Estimates, from a fitted model

For each compound: ML-estimated energy gap [electron volts]; ML-estimated Debye temperature θ_D [K]
CsSe: 2.04 123
Si0.99Sn0.01: 1.06 608
Li3.51Fe1.49TeO6: 2.41 428
K9V3B4S18: 1.99 223
ScAgSe2: 1.35 216
GeMo0.1Se1.9O6: 3.92 327
CsNdGeSe4: 2.33 162
NaCe0.94La0.06Ga4Se8: 2.16 213